Machine-learning estimates, not calculations

At the ML-predicted r2SCAN+rVV10 level, tetragonal Nb3Si2(111) grown on tetragonal TiAl3(001) shows an ideal work of separation of 3.41 J/m2.
At the ML-predicted r2SCAN+rVV10 level, cubic BaNbO3(100) grown on tetragonal BiOCl(001) (remark: this method failed a lab check: work of separation) shows an ideal work of separation of 1.22 J/m2.
At the ML-predicted r2SCAN+rVV10 level, trigonal Sm2O2S(0001) grown on rhombohedral SbI3(0001) shows an ideal work of separation of 0.34 J/m2.
At the ML-predicted r2SCAN+rVV10 level, tetragonal Sn(110) grown on hexagonal NbSi2(0001) shows an ideal work of separation of 1.97 J/m2.
According to ML-predicted r2SCAN+rVV10, trigonal MgBe2N2(0001) grown on tetragonal PtS(101) has an ideal work of separation of 0.7 J/m2.
According to ML-predicted r2SCAN+rVV10, hexagonal Hf(10-10) grown on cubic CsAu(110) (remark: this method failed a lab check: work of separation) has an ideal work of separation of 1.56 J/m2.
According to ML-predicted r2SCAN+rVV10, cubic Mo3Si(111) grown on cubic MgAu(111) has an ideal work of separation of 2.86 J/m2.
At the ML-predicted r2SCAN+rVV10 level, face-centered cubic Au(100) grown on trigonal GeO2(10-10) (remark: this method failed a lab check: work of separation) shows an ideal work of separation of 1.72 J/m2.
At the ML-predicted r2SCAN+rVV10 level, Fm-3m MnO(100) on Fm-3m SnF3(100) shows an ideal work of separation of 0.83 J/m2.
According to ML-predicted r2SCAN+rVV10, cubic NdSe(100) grown on face-centered cubic Rh(111) has an ideal work of separation of 2.88 J/m2.
At the ML-predicted r2SCAN+rVV10 level, I4/m Ti5Te4(100) on I4/m Ti4O5(101) shows an ideal work of separation of 1.37 J/m2.
At the ML-predicted r2SCAN+rVV10 level, antifluorite Ir2P(110) grown on orthorhombic ZrPtGe(100) shows an ideal work of separation of 4.34 J/m2.
At the ML-predicted r2SCAN+rVV10 level, cubic YN(100) grown on trigonal GeO2(10-11) shows an ideal work of separation of 1.83 J/m2.
According to ML-predicted r2SCAN+rVV10, Fm-3m Pt(100) on Fm-3m YP(100) has an ideal work of separation of 3.33 J/m2.
At the ML-predicted r2SCAN+rVV10 level, anticotunnite Cs2S(100) grown on rhombohedral RbSmO2(10-14) shows an ideal work of separation of 0.24 J/m2.
According to ML-predicted r2SCAN+rVV10, Fm-3m Ca(110) on Cmc21 Bi2SiO5(110) (remark: this method failed a lab check: work of separation) has an ideal work of separation of 2.74 J/m2.